Estimated by a model fitted to DFT

compound, space group, case, theory, result
monoclinic HfO2, P21/c, Be_Hf-Lu_Hf pair, estimated HSE06, energy gain upon Be_Hf(+1) + Lu_Hf(0) → Be_Hf–Lu_Hf(+1) 1.22 eV
4H-SiC, P63mc, 1NN complex of the Si vacancy with substitutional Pt on the C site, ML-predicted HSE06, binding energy for all-neutral constituents 6.09 eV
wurtzite GaN, P63mc, 1NN complex of the Sr_Ga substitutional defect with one Co atom in an interstitial position, surrogate HSE06, equilibrium binding energy at the conduction band's bottom 0.76 eV
alpha-quartz SiO2, P3221, oxygen vacancy paired with interstitial lithium, estimated HSE06, binding energy (positive if they attract) (v_O(+2) + Li_i(+1) → v_O–Li_i(+3)) -1.63 eV
alpha-Al2O3, R-3c, Be_Al-Mn_i pair, ML-estimated HSE06, association energy for Be_Al(-1) + Mn_i(+1) → Be_Al–Mn_i(0) 1.23 eV
beta-Ga2O3, C2/m, Hf on the Ga sublattice and the Hf_Ga substitutional defect side by side, ML-estimated HSE06, pair binding energy at total charge +2 -0.32 eV